Machine-learning estimates, not calculations

ML-estimated HSE06 predicts that the 1NN complex of substitutional Si on the Hf site with substitutional Te on the O site in monoclinic HfO2 (remark: shallow levels aren't counted) has a position of the 0/-2 level above the VBM of 5.15 eV.

ML-predicted HSE06 predicts that Fe on Al's site next to N on O's site in α-Al2O3 (remark: shallow levels aren't counted) has a transition level above valence band (-1/-2) of 5.24 eV.